Crystal & Method & Remark & Modulus of elasticity [GPa] \\
\hline
(P$_2$O$_5$)$_{0.48}$(La$_2$O$_3$)$_{0.43}$(Ga$_2$O$_3$)$_{0.09}$ glass & ML-r2SCAN+rVV10 & a learned potential made the glass & 63 \\